YSc0.75In0.25O3/LaAl0.75Y0.25O3 on NaTaO3(001)
functional: an ML model of a dielectric-dependent hybrid + spin-orbit coupling
remark: this method failed a lab check
E_v(YSc0.75In0.25O3) - E_v(LaAl0.75Y0.25O3): -0.01 eV

β-Al1.5Ga0.5O3/β-Al1.5In0.5O3 on β-Al0.5Ga1.5O3(001)
functional: an ML model of a dielectric-dependent hybrid + spin-orbit coupling
remark: this method failed a lab check
E_v(β-Al1.5Ga0.5O3) - E_v(β-Al1.5In0.5O3): -0.11 eV

BaTiO3/PbTiO3 on KTaO3(001)
functional: an ML model of a dielectric-dependent hybrid + spin-orbit coupling
remark: this method failed a lab check
E_v(BaTiO3) - E_v(PbTiO3): -0.89 eV

SrHfO3/Sr0.5Ca0.5SnO3 heterojunction (substrate: Ba0.5Pb0.5HfO3(001))
functional: an ML model of a dielectric-dependent hybrid + spin-orbit coupling
remark: this method failed a lab check
E_v(SrHfO3) - E_v(Sr0.5Ca0.5SnO3): 0.13 eV

KNbO3/KTa0.5Nb0.5O3 heterojunction (substrate: K0.5Na0.5NbO3(001))
functional: an ML model of a dielectric-dependent hybrid + spin-orbit coupling
remark: this method failed a lab check
E_v(KNbO3) - E_v(KTa0.5Nb0.5O3): 0.10 eV

PbTiO3/K0.5Na0.5NbO3 heterojunction (substrate: AgNbO3(001))
functional: an ML model of a dielectric-dependent hybrid + spin-orbit coupling
remark: this method failed a lab check
E_v(PbTiO3) - E_v(K0.5Na0.5NbO3): 1.09 eV

Ba0.5Pb0.5TiO3/NaNbO3 heterojunction (substrate: BaZrO3(001))
functional: an ML model of a dielectric-dependent hybrid + spin-orbit coupling
remark: this method failed a lab check
E_v(Ba0.5Pb0.5TiO3) - E_v(NaNbO3): 0.38 eV

AgNbO3/LaAlO3 heterojunction (substrate: Ba0.5Pb0.5TiO3(001))
functional: an ML model of a dielectric-dependent hybrid + spin-orbit coupling
remark: this method failed a lab check
E_v(AgNbO3) - E_v(LaAlO3): 0.72 eV

β-AlIn0.25Ga0.75O3/β-Ga2O3 heterojunction (substrate: β-Al0.5Ga1.5O3(−201))
functional: an ML model of a dielectric-dependent hybrid + spin-orbit coupling
remark: this method failed a lab check
E_v(β-AlIn0.25Ga0.75O3) - E_v(β-Ga2O3): -0.02 eV

SrZr0.75Sn0.25O3/LaScO3 on SrTiO3(001)
functional: an ML model of a dielectric-dependent hybrid + spin-orbit coupling
remark: this method failed a lab check
E_v(SrZr0.75Sn0.25O3) - E_v(LaScO3): -0.65 eV

LaScO3/NaTaO3 heterojunction (substrate: Ba0.5Sr0.5Zr0.25Ge0.75O3(001))
functional: an ML model of a dielectric-dependent hybrid + spin-orbit coupling
remark: this method failed a lab check
E_v(LaScO3) - E_v(NaTaO3): 0.26 eV

K0.5Na0.5TaO3/Ba0.5Pb0.5SnO3 on SrTiO3(001)
functional: an ML model of a dielectric-dependent hybrid + spin-orbit coupling
remark: this method failed a lab check
E_v(K0.5Na0.5TaO3) - E_v(Ba0.5Pb0.5SnO3): -0.50 eV